Task: estimate the ML-r2SCAN+rVV10 result for Ca$_{8}$Sb$_{5}$At (I$\bar{4}$).
Answer: ΔH$_{f}$ -1.3 eV atom⁻¹

Q: What does ML-DFT (r2SCAN) give for Sc$_{2}$W$_{5}$Mo (Pbam)?
A: The ΔH$_{f}$ is 0.1 eV atom⁻¹.

Q: What does ML-r2SCAN+U give for PdReO4 (C2/c)?
A: The ΔH$_{f}$ is -1.2 eV atom⁻¹.

Task: estimate the ML-r2SCAN+rVV10 result for Ag2TaTe3 (P21/m).
Answer: ΔH$_{f}$ -0.2 eV atom⁻¹